Estimates, from a fitted model

# ML-estimated band-gap energy [eV]; ML-estimated energy of formation [eV per atom]
RbB0.25Fe0.75Se3 = 1.2 -0.69
FeO0.9F0.1 = 2.1 -1.53
Mn0.01Pb0.99F2 = 5.6 -2.36
P0.75NiN1.25O6 = 3.6 -1.05
CdFeSe2I = 1.5 -0.51
LiSbWO5 = 3.4 -2.03
RbAg5Te3 = 0.61 -0.34
Ga1.3Sb0.7Te0.3 = 0.71 -0.27
Na4Zn4Cr2Ge8O25 = 3.2 -2.00
TlV2AuI3Br6 = 1.5 -0.70
Sc2K2.55Tl0.45P3S12 = 2.3 -1.14
SmY4S2VO8 = 1.7 -3.37
Bi1.08Sb0.92Se3 = 0.8 -0.27
monoclinic Ni0.8Cu0.2I2O6 (space group P21) = 2.8 -0.55
ScCu0.85V0.15Ca0.05O2 = 2.7 -2.72
TlCo2Br5 = 3.0 -0.77